Q: What does ML-r²SCAN+rVV10 with HSE06 band edges give for BaPd(010)/La2Zr2O7(110) (remark: this method failed a lab check)?
A: The Schottky barrier Φn is 1.04 eV.

Task: estimate the ML-r²SCAN+rVV10 with HSE06 band edges result for TiAl(001)/RbO(011) (remark: this method failed a lab check).
Answer: Schottky barrier Φn 2.71 eV

Q: What does ML-r²SCAN+rVV10 with HSE06 band edges give for CuAu3(100)/Cu2WS4(001) (remark: this method failed a lab check)?
A: The Schottky barrier Φn is 0.58 eV.

Q: What does ML-r²SCAN+rVV10 with HSE06 band edges give for NiSi2(111)/Nb2O5(001) (remark: this method failed a lab check)?
A: The Schottky barrier Φn is 0.23 eV.